Crystal  Symmetry  Case  Method  Remark  (0/1-) thermodynamic transition level above the valence band edge [eV]
Rb4Th2(P2Se6)3  P-1  N on Se's site  ML-HSE06  further charges may be stable  0.6